Surrogate-model predictions

wurtzite AlN in P63mc, Al vacancy directly beside the V_Al defect by ML-predicted HSE06 (remark: shallow levels aren't counted) => ε(0/-1) above the valence band maximum 2.09 eV